These calculated values have been blurred a little, so none is exact

β-Ga2O3, Ca atom occupying a Ga site next to the Ga vacancy / approximate HSE06 (remark: Ca_Ga–v_Ga(-3) may not be converged; Ca_Ga–v_Ga(-4) may not be converged; Ca_Ga–v_Ga can rearrange into a lower defect) / transition level above valence band (-3/-4): 2.22 eV
4H-SiC (space group P63mc), chlorine atom occupying a carbon site paired with a silicon vacancy / approximate HSE06 / 0/-1 charge-state transition energy above the VBM: 1.61 eV
w-AlN, Hf_Al-Ti_Al pair / approximate HSE06 (remark: at or just beyond a band edge in HSE06) / transition level for -1/-2 relative to the VBM: 5.23 eV
c-In2O3, H interstitial adjacent to N occupying one O site / approximate HSE06 (remark: N_O–H_i(+6) is lower with its parts further apart; N_O–H_i(+6) may not be converged; N_O–H_i(+4) may not be converged; the host may rearrange around N_O–H_i(+6)) / +6/+4 ionization level above the VBM: -0.58 eV
wurtzite BeO (space group P63mc), empty O lattice site and the V_O defect on neighbouring sites / approximate HSE06 (remark: v_O–v_O(+4) may not be converged) / transition level above valence band (+4/+2): 2.73 eV
α-quartz SiO2, K atom at an interstitial site beside Mg at a Si site / approximate HSE06 / 0/-1 ionization level above the VBM: 2.45 eV
hexagonal La2O3, nearest-neighbor pair of an Y_La substitution and a Sr atom occupying a La site / approximate HSE06 (remark: the host may rearrange around Sr_La–Y_La(+1)) / +1/0 charge-state transition energy above the VBM: -0.09 eV
θ-Al2O3, complex of F on the O sublattice and Hf at a site normally held by Al at nearest-neighbour separation / approximate HSE06 / +2/0 thermodynamic level (from VBM): 5.27 eV